In place of calculations or measurements, all entries below give a machine-learned model's estimate of what the named method would yield. Some random noise has been added.

Estimated HSE06 complex binding energy (sum of the two neutral formation energies minus that of the neutral pair) for Ge containing Co substituting for Ge and a single Te atom replacing Ge as nearest neighbours: 1.7 eV.
System: Ba substituting for Ge next to the La-on-Ge substitution in SiGe, ordered as zinc blende (the real alloy is random); functional: estimated HSE06; pair binding energy (energy of the isolated neutral defects minus that of the neutral pair): 1.1 eV.
Entry for a substitutional Re atom next to a substitutional Mn atom in Ge: estimated HSE06 binding energy (drop in energy from two distant neutral defects to one neutral pair) = 1.2 eV.
Checked the estimated HSE06 interstitial detachment energy (cost of moving the added interstitial far from the cluster, all species neutral) for the complex formed when an interstitial Li atom joins the BeV complex in Si (Fd-3m) and got 1.7 eV.
In the case of the defect in Ge made by adding a single Al interstitial to the dopant-decorated vacancy Be4V, the interstitial trapping energy (energy before capture minus energy after, neutral charge states throughout) from estimated HSE06 is about 3.0 eV.
Using estimated HSE06, we find that the interstitial-to-cluster binding energy for the defect in Ge made by adding the Mo_i defect to a vacancy whose nearest neighbours include three Sn (remark: all defects neutral) is about 2.1 eV.
For interstitial Ag bound to a complex of one vacancy and three N on adjoining lattice sites in Si, the estimated HSE06 trapping energy (energy released when the neutral cluster binds one more neutral interstitial) is about 3.3 eV.
Entry for the Bi-on-Ge substitution with an extra N atom between lattice sites as its nearest neighbour in SiGe, ordered as zinc blende (the real alloy is random): estimated HSE06 neutral-pair binding energy = 0.75 eV.
As for substitutional Na on the Ge site and Sr on the Ge sublattice on neighbouring sites in Ge, the binding energy (separated minus paired, all defects neutral) with estimated HSE06 comes out at 3.11 eV.
[estimated HSE06] The pair dissociation energy (energy needed to split the neutral pair into isolated neutral defects) for the 1NN complex of an extra Hf atom between lattice sites with a single Sr atom replacing Ge in SiGe, ordered as zinc blende (the real alloy is random) is 2.6 eV.
With estimated HSE06, the binding energy for a complex of a single Bi atom replacing Ge and substitutional S on the Ge site at nearest-neighbour separation in germanium (remark: all defects neutral) is about 1.3 eV.
Result for the Cl_i defect as a nearest neighbour of a single Pd interstitial in silicon, estimated HSE06 level, binding energy (cost of moving the two defects far apart, all species neutral): 0.6 eV.
The estimated HSE06 value of the pairing energy (isolated neutral defects minus neutral pair, positive if bound) for a defect pair in Si with one In atom in place of a host Si atom next to S at an interstitial site is 0.4 eV.
According to estimated HSE06, the capture energy (drop in energy on adding one neutral interstitial to the neutral cluster) for a cluster of two Al substituted next to a vacancy in Si (Fd-3m) with Pd at an interstitial site attached equals about 3.3 eV.
If you need the neutral-pair binding energy for a defect pair in SiGe, ordered as zinc blende (the real alloy is random) with Be on the Si sublattice next to one Ni atom in an interstitial position, estimated HSE06 gives 1.5 eV.
